Machine-learning estimates for possibly hypothetical materials (not first-principles results).

| Formula | Space group | Method | TD derived from the average phonon frequency [K] |
|---|---|---|---|
| platinum tetrafluoride (PtF4) | I41/a, no. 88 | ML-r2SCAN+U | 620 |